Learned estimates of DFT results for real and hypothetical materials (not calculations).

| Crystal | Functional | Gibbs energy of GB segregation [eV] |
|---|---|---|
| Y impurity in HCP Co at T = 650 K | ML-r2SCAN meta-GGA | -1.37 |
| Se in Mo at 900 K | ML-r2SCAN meta-GGA | -1.41 |